Properties predicted by machine learning for known or invented materials (not first-principles results)

With an ML model of a learned potential, we obtain for amorphous Te0.44Ge0.32Ga0.24 a density of 5.1 g cm⁻³. With ML-HSE06, we obtain for a Mg vacancy (V_Mg) in triclinic Mg4P6O19 (space group P-1, triclinic) (remark: further charges may be stable) a charge-state transition level (0/−) referenced to the VBM of 1.1 eV.